| Compound | Symmetry | Case | Theory | Remark | Result |
|---|---|---|---|---|---|
| Zr$_7$Sb$_{59}$Se$_{34}$ glass | - | - | ML-r2SCAN with HSE06's shift | a learned potential made the glass; this method failed a lab check | estimated Tauc gap 0.53 eV |
| hexagonal holmium (0001) on a rhombohedral alumina (0001) substrate | - | - | ML-r2SCAN+rVV10 | this method failed a lab check | work of separation 2.18 J/m² |
| monoclinic Zn$_2$CdTe$_3$ | Cc | Te-on-Cd antisite defect | ML-HSE | further charges may be stable | transition level above valence band (+1/0) 0.50 eV |
| amorphous As76La24 oxynitride with 29% N | - | - | an ML model of a learned potential | - | density 4.76 g/cm³ |
| cubic In$_2$Ir$_4$Ta$_3$Sb$_3$ | P-43m | (100)-oriented surface, from the bulk band edges | ML-HSE | - | ionization energy 4.79 eV |
| rhombohedral InSc$_{15}$Gd$_{16}$O$_{48}$ | R3 | - | ML-r2SCANh | - | formation energy -3.73 eV/atom |
| Fm-3m Au(100) on P42/mnm SnO2(101) | - | - | ML-r2SCAN+rVV10 with HSE06 band edges | this method failed a lab check | electron barrier 0.18 eV |
| triclinic Ba$_7$K$_8$Sb$_8$PoS$_{32}$ | P1 | - | ML-r²SCAN | - | bulk modulus 21.0 GPa |
| cubic iron (100) contact to orthorhombic strontium stannate (010) | - | - | ML-r2SCAN+rVV10 with HSE06 band edges | this method failed a lab check | electron barrier 0.47 eV |
| orthorhombic AlIr$_3$La$_3$ | Cmcm | (130)-oriented surface | ML-r²SCAN | - | surface energy 1.02 J/m2 |
| tetragonal SnZnLiAgTe$_4$ | I-4 | Ag vacancy | ML-HSE | further charges may be stable | transition level above valence band (0/-1) 0.06 eV |
| amorphous As57Y30Sc13 oxynitride with 40% N | - | - | an ML model of a learned potential | - | density 4.62 g/cm³ |
| CuIrO2 | Cm | - | ML-r²SCAN | - | plasma frequency 2.56 eV |
| tetragonal Au$_3$GeSb$_2$ | I4/mmm | - | ML-r²SCAN | - | shear modulus 21.4 GPa |
| Ca2Al2Hf2O9 | Pbcn | Er on Ca's site, in the growth that favours it most | ML-r2SCAN with HSE06 band edges | further charges may be stable | formation energy with Fermi level in mid gap -0.92 eV |
| trigonal KRbSeS | P3m1 | (0001)-oriented surface | ML-r²SCAN | - | ionization energy 2.81 eV |